# Surrogate-model predictions for materials that may not exist

amorphous Te73Nb14Sb13 oxide
functional: ML-r2SCAN+rVV10
remark: a learned potential made the glass
per-atom formation energy: -1.42 eV per atom

LaScTe4S2 (space group Amm2)
functional: ML-r2SCAN+rVV10
modulus of rigidity (G): 26.9 GPa

AlSnSb3TeSe3S2 (space group C2/c)
functional: ML-r2SCAN+D4
estimated electronic band gap: 0.65 eV

BaZnSe2 (space group R3m), temperature: 300
functional: ML-r2SCAN+rVV10
directionally averaged lattice thermal conductivity κl at room temperature for a monoisotopic composition (Peierls–Boltzmann equation, r2SCAN): 1.47 W m⁻¹ K⁻¹

Ce6Nb5In2GeC2 (space group Pm-3m)
functional: ML-r²SCAN
formation energy per atom: -0.36 eV per atom

Mg3BaSe4 (space group P-4m2), T/K = 300
functional: ML-r2SCAN+rVV10
isotopically pure lattice thermal conductivity: 3.9 W m⁻¹ K⁻¹

Ag2Zn(NO3)4 (space group P-1), neutral O vacancy, O-rich
functional: ML-r²SCAN
E_f: 1.03 eV

Lu2WO6 (space group P2/c)
functional: ML-r²SCAN
formation energy per atom: -3.30 eV per atom

Mg6AlAg3Pt (space group P-4m2)
functional: ML-r2SCAN, quasi-harmonic to first order
average linear CTE at room temperature (r2SCAN): 18.1 10⁻⁶/K

Ag3FeCl6 (space group P21/c)
functional: ML-r2SCAN+U
effective mass of holes: 2.84 m₀

InAs0.0625P0.9375–InP heterointerface on a (110) InAs substrate
functional: ML-HSE06 + SOC
remark: this method failed a lab check
valence-band edge of InAs0.0625P0.9375 above that of InP: 0.03 eV

Ba2H3(OH) (space group P2_1/m)
functional: ML-HSE
high-frequency dielectric constant: 3.40